Machine-learning estimates, not calculations

According to estimated r2SCAN+rVV10, Li2CeP2(0001) covered by scandium chloride (0001) has a separation work of 0.24 J m-2.
At the estimated r2SCAN+rVV10 level, magnesium germanide (110) covered by pentatitanium trisilicide (10-10) (remark: this method failed a lab check: work of separation) shows a separation work of 2.19 J m-2.